* amorphous Sb64Al36 oxynitride with 12% N: ML-DFT-r2SCAN (remark: a learned potential made the glass) energy of formation -1.99 eV/atom
* FrRb7Al2F14 [Pnnm], (110) surface: ML-DFT-r2SCAN VBM depth below vacuum 5.59 eV
* orthorhombic cadmium titanium selenide (CdTiSe₃) [Pna2₁]: ML-TASK estimated VBM–CBM gap 0.89 eV
* monoclinic K₂Te₂O₇ [C2/c], (100) face: ML-DFT-r2SCAN VBM depth below vacuum 5.68 eV